Ni on Si(001), with segregated Ba was studied in ML-r2SCAN with HSE06 band edges (remark: this method failed a lab check), where its electron barrier equals 0.37 eV.

B1 O5 Ti1 Y1 (C2/c) was studied in ML-r2SCAN, quasi-harmonic to first order, where its mean linear thermal expansion at 300 K by r2SCAN equals 6.9 10⁻⁶/K.

Within an ML model of a dielectric-dependent hybrid with spin–orbit coupling, K0.5Na0.5TaO3/SrSnO3 on BaSnO3(001) (remark: this method failed a lab check) is found to have a hole barrier from the first layer into the second of 0.57 eV.

molybdenum chromium boride (MoCrB$_2$) (R$\bar{3}$m) was studied in ML-r2SCAN, where its predicted band gap equals 0.00 eV.

Within ML-r2SCAN+rVV10, C$_{15}$H$_{12}$N$_6$OCuS$_2$ (P$\bar{1}$) is found to have a formation energy of 0.03 eV/atom.

a-SiO$_2$ covered by LaC was studied in ML-r2SCAN (remark: a learned potential made the glass; this method failed a lab check), where its effective work function equals 3.05 eV.

Within ML-r2SCAN, the (110) surface of Rh3Te2 (Cmcm) is found to have an adsorption energy of H2O by r2SCAN of -0.32 eV.

CaZrAg2Rh12 (F-43m) was studied in ML-r2SCAN, where its formation energy equals -0.16 eV/atom.

As1 Au1 Pd3 Rh2 (R$\bar{3}$m) was studied in ML-r2SCAN, where its predicted band gap equals 0.00 eV.

bismuth yttrium molybdenum oxide (Bi$_3$YMo$_2$O$_{12}$) (C2/c) was studied in ML-r2SCAN, where its bulk modulus equals 72 GPa.

Au$_7$InAl$_2$ intermetallic (I4/mmm) was studied in ML-r2SCAN, where its predicted band gap equals 0.00 eV.

the Gd1 K1 O6 Sr1 W1(100) surface (F$\bar{4}$3m) was studied in ML-r2SCAN, where its ionization potential equals 4.38 eV.

Within ML-DD-RSH-CAM, a V$_{\mathrm{Cu}}$ center in B1 Cu2 Ga1 Se4 (I$\bar{4}$) (remark: further charges may be stable) is found to have a transition level above valence band (0/-1) of 0.07 eV.

neodymium platinum boride (NdPt$_3$B) (P4mm) was studied in ML-r2SCAN, where its shear modulus equals 68 GPa.

Ca2ZnSe3 (P-3m1) was studied in ML-r2SCAN+rVV10, where its predicted band gap equals 2.17 eV.

A (130) slab of cadmium titanium oxide (CdTi$_2$O$_4$) (Cmcm) was studied in an ML model of the study of adsorption in HSE06 (starting from r2SCAN+rVV10's structures), where its adsorption energy of O by HSE06 equals -0.84 eV.